Surrogate-model predictions

LaSn₃ (111) (Pm3̄m)/TaVO₅ (010) (Pnma) was studied in surrogate r²SCAN+rVV10 (remark: this method failed a lab check: work of separation), where its work of separation W_sep equals 1.04 J m⁻².
Within surrogate r²SCAN+rVV10, Pd₃Te₂ (010) (Cmcm)/Zn₃P₂ (100) (P4₂/nmc) (remark: this method failed a lab check: work of separation) is found to have a work of separation W_sep of 1.48 J m⁻².
Within surrogate r²SCAN+rVV10, R-3m Ba3P2O8(0001) on Pnma GdScO3(110) is found to have a work of separation W_sep of 1.27 J m⁻².
Within surrogate r²SCAN+rVV10, R-3 Pd20Te7(11-20) on Fm-3m Li2Te(110) (remark: this method failed a lab check: work of separation) is found to have a work of separation W_sep of 0.85 J m⁻².
Pm-3m NdCd(100) on Fm-3m Al(111) was studied in surrogate r²SCAN+rVV10, where its work of separation W_sep equals 2.18 J m⁻².
Within surrogate r²SCAN+rVV10, Co₂MnSi (110) (Fm3̄m)/PrB₆ (111) (Pm3̄m) is found to have a work of separation W_sep of 2.66 J m⁻².
Within surrogate r²SCAN+rVV10, ZrO₂ (110) (Fm3̄m)/Y₂Ti₂O₇ (110) (Fd3̄m) is found to have a work of separation W_sep of 1.89 J m⁻².
Within surrogate r²SCAN+rVV10, Si₃N₄ (101̄0) (P31c)/RbCl (110) (Fm3̄m) is found to have a work of separation W_sep of 1.12 J m⁻².
Within surrogate r²SCAN+rVV10, Fd-3m LaNi2(100) on Pm-3m PrCd(100) is found to have a work of separation W_sep of 2.29 J m⁻².
Within surrogate r²SCAN+rVV10, TiSi₂ (111) (Fddd)/Nb₃Si₂ (100) (P4/mbm) is found to have a work of separation W_sep of 3.56 J m⁻².
AlTi₄N₃ (0001) (P6₃/mmc)/Co₂FeGa (100) (Fm3̄m) was studied in surrogate r²SCAN+rVV10, where its work of separation W_sep equals 4.77 J m⁻².
Within surrogate r²SCAN+rVV10, the Sc (0001)/orthorhombic perovskite-type CaTiO₃ (001) interface (remark: this method failed a lab check: a work of adhesion's change between two substrates) is found to have a work of separation W_sep of 2.63 J m⁻².